Predictions of a model fitted to DFT for known or invented materials:

We ran ML-r2SCAN meta-GGA on Ga₁₀Sr₃GeO₂₀ in P4₃ (at 300 K) and found that its κ_L (isotopically pure) is 1.37 W/m·K. We ran ML-r2SCAN meta-GGA on AlPtNaO₄ in Imma (at 300 K) and found that its κ_L (isotopically pure) is 24.9 W/m·K. When AgCdLi₂As₁₅P₈ in P-1 (temperature: 300) is calculated with ML-r2SCAN+rVV10, the isotropic average of the lattice thermal conductivity tensor at 300 K without isotopic disorder (phonon Boltzmann equation, r2SCAN meta-GGA) is 1.01 W/m·K. When TaAgK₂Po₄ in Fddd (at 300 K) is calculated with ML-r2SCAN+rVV10, the κ_L (isotopically pure) is 0.36 W/m·K.